{"compound": "cesium ytterbium oxide (CsYbO2)", "space_group": "P6_3/mmc", "method": "ML-r2SCAN", "remark": "without LO-TO splitting", "highest zone-center phonon [cm-1]": 488}
{"compound": "Ba6MgNi2Sb4", "space_group": "Pnc2", "method": "ML-r2SCAN+rVV10", "remark": "without LO-TO splitting", "highest zone-center phonon [cm-1]": 234}
{"compound": "CoGeTa2O8", "space_group": "Cmmm", "method": "ML-r2SCAN+U", "remark": "without LO-TO splitting", "highest zone-center phonon [cm-1]": 872}
{"compound": "RbTl3AsP3S12", "space_group": "P-1", "method": "ML-r2SCAN+rVV10", "remark": "without LO-TO splitting", "highest zone-center phonon [cm-1]": 607}
{"compound": "Ta2Zn3S6O22F8", "space_group": "P-1", "method": "ML-r2SCAN+rVV10", "remark": "without LO-TO splitting", "highest zone-center phonon [cm-1]": 1282}
{"compound": "intermetallic Ti2CuSn", "space_group": "P4/mmm", "method": "ML-r2SCAN", "remark": "without LO-TO splitting", "highest zone-center phonon [cm-1]": 272}
{"compound": "Sr2ZnIn3", "space_group": "Pmm2", "method": "ML-r2SCAN", "remark": "without LO-TO splitting", "highest zone-center phonon [cm-1]": 176}
{"compound": "Ni8Zn", "space_group": "I4/mmm", "method": "ML-r2SCAN", "remark": "without LO-TO splitting", "highest zone-center phonon [cm-1]": 289}